Surrogate-model predictions for materials that may not exist (not first-principles results).

ML-r²SCAN run on CaO2 [Cmcm] (remark: without LO-TO splitting) finished: ω_max(Γ) = 931 cm^-1
ML-r2SCAN+rVV10 run on CsBS6 [Pmn21] (remark: without LO-TO splitting) finished: ω_max(Γ) = 742 cm^-1